Values estimated by a neural network for possibly hypothetical materials

Task: estimate the ML-r2SCAN+rVV10 with HSE06 band edges result for Ir(111) on Si3N4(0001) (β-silicon nitride structure).
Answer: n-type Schottky barrier height 4.25 eV

Q: What does ML-r2SCAN+rVV10 with HSE06 band edges give for Cu(001) on ZrO2(001) (tetragonal zirconia structure)?
A: The n-type Schottky barrier height is 1.12 eV.

Q: What does ML-r2SCAN+rVV10 with HSE06 band edges give for Ta2O5(111) (B-type pentoxide structure) with an Au(001) overlayer?
A: The n-type Schottky barrier height is 1.50 eV.

Task: estimate the ML-r2SCAN+rVV10 with HSE06 band edges result for MgTiO3(0001) (ilmenite structure) with an Ag(111) overlayer.
Answer: n-type Schottky barrier height 2.42 eV

Q: What does ML-r2SCAN+rVV10 with HSE06 band edges give for Hf-terminated SrHfO3(101) (orthorhombic perovskite structure) with a Fe(110) overlayer?
A: The n-type Schottky barrier height is 2.41 eV.

Q: What does ML-r2SCAN+rVV10 with HSE06 band edges give for TeO2(100) (paratellurite structure) with a Ni(001) overlayer?
A: The n-type Schottky barrier height is 2.06 eV.

Task: estimate the ML-r2SCAN+rVV10 with HSE06 band edges result for KCl(001) (rock salt structure) with a Rh(001) overlayer.
Answer: n-type Schottky barrier height 2.60 eV

Q: What does ML-r2SCAN+rVV10 with HSE06 band edges give for LiTaO3(11−20) (lithium niobate structure) with a Cu(001) overlayer?
A: The n-type Schottky barrier height is 1.25 eV.

Task: estimate the ML-r2SCAN+rVV10 with HSE06 band edges result for Zn(0001) on BaO-ended BaSnO3(001) (cubic perovskite structure).
Answer: n-type Schottky barrier height -0.26 eV

Task: estimate the ML-r2SCAN+rVV10 with HSE06 band edges result for SnO2-terminated BaSnO3(001) (cubic perovskite structure) with a Nb(110) overlayer.
Answer: n-type Schottky barrier height -0.67 eV

Task: estimate the ML-r2SCAN+rVV10 with HSE06 band edges result for Os(0001) on YF3(010) (β-YF3 structure).
Answer: n-type Schottky barrier height 4.05 eV

Task: estimate the ML-r2SCAN+rVV10 with HSE06 band edges result for Pb(111) on TeO2(101) (paratellurite structure).
Answer: n-type Schottky barrier height 1.38 eV

Task: estimate the ML-r2SCAN+rVV10 with HSE06 band edges result for Ce(001) on GeO2(101) (rutile structure).
Answer: n-type Schottky barrier height 0.25 eV

Task: estimate the ML-r2SCAN+rVV10 with HSE06 band edges result for NaCl(110) (rock salt structure) with a Pd(111) overlayer.
Answer: n-type Schottky barrier height 3.08 eV

Q: What does ML-r2SCAN+rVV10 with HSE06 band edges give for MgCO3(10−14) (calcite structure) with a Sr(001) overlayer?
A: The n-type Schottky barrier height is 1.17 eV.

Task: estimate the ML-r2SCAN+rVV10 with HSE06 band edges result for BaO(110) (rock salt structure) with a Ca(001) overlayer.
Answer: n-type Schottky barrier height -0.19 eV

Q: What does ML-r2SCAN+rVV10 with HSE06 band edges give for Na(110) on Zr-ended SrZrO3(101) (orthorhombic perovskite structure)?
A: The n-type Schottky barrier height is 0.54 eV.

Q: What does ML-r2SCAN+rVV10 with HSE06 band edges give for BeO(11−20) (wurtzite structure) with a Cd(0001) overlayer?
A: The n-type Schottky barrier height is 4.54 eV.

Task: estimate the ML-r2SCAN+rVV10 with HSE06 band edges result for MgWO4(−111) (wolframite structure) with a Nb(110) overlayer.
Answer: n-type Schottky barrier height 0.71 eV

Q: What does ML-r2SCAN+rVV10 with HSE06 band edges give for SnO2(101) (rutile structure) with an Au(001) overlayer?
A: The n-type Schottky barrier height is 0.11 eV.

Task: estimate the ML-r2SCAN+rVV10 with HSE06 band edges result for SrO(110) (rock salt structure) with a Sn(100) overlayer.
Answer: n-type Schottky barrier height 1.27 eV

Q: What does ML-r2SCAN+rVV10 with HSE06 band edges give for MgGa2O4(001) (spinel structure) with an Ag(001) overlayer?
A: The n-type Schottky barrier height is 1.33 eV.

Task: estimate the ML-r2SCAN+rVV10 with HSE06 band edges result for Ir(001) on BP(110) (zinc blende structure).
Answer: n-type Schottky barrier height 1.48 eV

Q: What does ML-r2SCAN+rVV10 with HSE06 band edges give for MgTiO3(10−14) (ilmenite structure) with a Ta(110) overlayer?
A: The n-type Schottky barrier height is 0.83 eV.